Compound	Symmetry	Theory	Optical anisotropy Δn
Mg2ZnTe2S	#36	ML-HSE	0.04
KCo(HCO2)3	#182	ML-r2SCAN+U and HSE06	0.10
SrHo2ZnO5	#62	ML-r²SCAN	0.03
RbGaPbS4	#14	ML-r2SCAN and r2SCAN+rVV10	0.30
NaBaF3	#221	ML-r²SCAN	0.00
orthorhombic LaVO3	-	ML-HSE	0.05
Sr4MgAu2O8	I4/mmm	ML-HSE	0.22
Mg2Zn2TeSe3	C2	ML-r2SCAN and r2SCAN+rVV10	0.02
CaHfGeO5	#15	ML-HSE	0.06
K3Lu4V3S21	#14	ML-r2SCANh, of the electrons alone, at long wavelengths	0.31
Li4Al4Ti2Nb4MoO25	P1	ML-r2SCAN, of the electrons alone, at long wavelengths	0.11
Ca3Al3TaSi2O14	#2	ML-HSE06, of the electrons alone, at long wavelengths	0.04
LaMgV3O7	#67	ML-HSE	0.15
RbBa4(AsO4)3	#173	ML-r²SCAN	0.01
Sr3Sb2O8	#15	ML-r²SCAN	0.05
BaMg2P2O8	#142	ML-HSE	0.01
CaYNiF7	Pca21	ML-HSE	0.02
Sc3Ge2InSe8	#8	ML-r2SCAN, of the electrons alone, at long wavelengths	0.33
Sr12Mn5MoO24	#26	ML-r2SCAN and HSE06	0.12
MgTa2Ti3Ag2S16	#4	ML-r2SCANh, of the electrons alone, at long wavelengths	0.53
Ca3PAu2F9	P-1	ML-r²SCAN	0.49
Cu2InAlTe4	#4	ML-r2SCAN and r2SCAN+rVV10	0.03
Ca2OsTeO6	#2	ML-r2SCAN+U and HSE06	0.22
Ca3GeO	Imma	ML-r²SCAN	0.02